Surrogate-model predictions

At the ML-r²SCAN+rVV10 level, SrHfO3(001) (Pnma) covered by Cu3TaSe4(110) (P-43m) shows a work of separation of 0.91 J/m².
At the ML-r²SCAN+rVV10 level, NbP(001) (I4_1md) covered by Zr2Ni(211) (I4/mcm) shows a work of separation of 4.03 J/m².
At the ML-r²SCAN+rVV10 level, Ba(110) on MoSi2(101) (molybdenum disilicide structure) (remark: this method has passed no lab check, and failed one on pairs that react) shows a work of separation of 2.05 J/m².
According to ML-r²SCAN+rVV10, LiTa3O8(110) (C2/c) covered by Ni3Sn4(100) (C2/m) (remark: this method failed a lab check: work of separation) has a work of separation of 0.79 J/m².
According to ML-r²SCAN+rVV10, AlAs(110) (F-43m) covered by SiS2(010) (Ibam) has a work of separation of 0.21 J/m².
According to ML-r²SCAN+rVV10, P-3m1 Ni2In3(0001) on P6/mmm TaB2(10-11) has a work of separation of 1.88 J/m².
According to ML-r²SCAN+rVV10, MgPd(111) (Pm-3m) covered by HfMo2(111) (Fd-3m) has a work of separation of 3.62 J/m².
At the ML-r²SCAN+rVV10 level, Im-3m Fe(100) on Fd-3m NdMg2(100) shows a work of separation of 2.77 J/m².
At the ML-r²SCAN+rVV10 level, CdP2(110) (Pna2_1) covered by GeO2(10-10) (P3_121) shows a work of separation of 1.46 J/m².
At the ML-r²SCAN+rVV10 level, Y(0001) on Ti2N(110) (anti-rutile structure) (remark: this method has passed no lab check, and failed one on pairs that react) shows a work of separation of 2.59 J/m².
At the ML-r²SCAN+rVV10 level, HfO2(100) (Pca2_1) covered by FeCo(110) (Pm-3m) (remark: this method failed a lab check: work of separation) shows a work of separation of 1.65 J/m².
According to ML-r²SCAN+rVV10, TaSi2(0001) (P6_422) covered by SmRh(100) (Pm-3m) has a work of separation of 4.36 J/m².
At the ML-r²SCAN+rVV10 level, TiRe(100) (Pm-3m) covered by Ti8C5(01-12) (R-3m) shows a work of separation of 6.44 J/m².
At the ML-r²SCAN+rVV10 level, AlTaO4(010) (Pbcn) covered by Li3Sb(100) (Fm-3m) shows a work of separation of 1.64 J/m².
At the ML-r²SCAN+rVV10 level, Na2S5(011) (Pnma) covered by Cu2ZnSnS4(001) (I-4) shows a work of separation of 0.49 J/m².
According to ML-r²SCAN+rVV10, Pm-3m MgPd(100) on P63/mmc Ho(0001) has a work of separation of 3.54 J/m².
At the ML-r²SCAN+rVV10 level, WC(10-10) (P-6m2) covered by Ni2In3(01-11) (P-3m1) shows a work of separation of 2.62 J/m².
According to ML-r²SCAN+rVV10, Ca(111) on VSi2(0001) (C40 structure) (remark: this method has passed no lab check, and failed one on pairs that react) has a work of separation of 1.92 J/m².
According to ML-r²SCAN+rVV10, SiTe2(0001) (P-3m1) covered by NbAs2(20-1) (C2/m) has a work of separation of 0.57 J/m².
According to ML-r²SCAN+rVV10, P63/mmc Re(0001) on Pnma Cr3C2(001) has a work of separation of 5.2 J/m².
According to ML-r²SCAN+rVV10, Al(001) deposited on Mg-terminated MgB2(0001) (remark: this method has passed no lab check, and failed one on pairs that react) has a work of separation of 2.02 J/m².
According to ML-r²SCAN+rVV10, AlNbO4(001) (C2/m) covered by Bi2O2S(110) (Pnnm) has a work of separation of 1.02 J/m².
At the ML-r²SCAN+rVV10 level, Co2B(211) (I4/mcm) covered by ZrRu(111) (Pm-3m) shows a work of separation of 4.29 J/m².
At the ML-r²SCAN+rVV10 level, Pm-3m NbIr3(100) on P63mc BeO(10-10) (remark: this method failed a lab check: work of separation) shows a work of separation of 1.57 J/m².
At the ML-r²SCAN+rVV10 level, P63/mmc Cd(0001) on P4/mmm TlAlF4(001) (remark: this method failed a lab check: work of separation) shows a work of separation of 0.24 J/m².
According to ML-r²SCAN+rVV10, CoSn2(100) (I4/mcm) covered by Nb3Ge(111) (Pm-3n) has a work of separation of 2.97 J/m².
At the ML-r²SCAN+rVV10 level, Pnma Ir2Si(001) on P63/mmc Cd(0001) shows a work of separation of 2.27 J/m².
According to ML-r²SCAN+rVV10, NdZn(100) (Pm-3m) covered by Ti6Ge5(010) (Ibam) has a work of separation of 2.74 J/m².
At the ML-r²SCAN+rVV10 level, P6422 TaSi2(10-10) on I4/mmm Ca4Sb2O(001) (remark: this method failed a lab check: work of separation) shows a work of separation of 1.48 J/m².
At the ML-r²SCAN+rVV10 level, Pm-3m TiRe(110) on R-3m Bi(01-15) shows a work of separation of 2.61 J/m².
At the ML-r²SCAN+rVV10 level, CaMg2N2(0001) (P-3m1) covered by Ta5N6(0001) (P6_3/mcm) (remark: this method failed a lab check: work of separation) shows a work of separation of 2.13 J/m².
According to ML-r²SCAN+rVV10, R-3m NaN3(01-12) on Fm-3m SrO(100) has a work of separation of 0.47 J/m².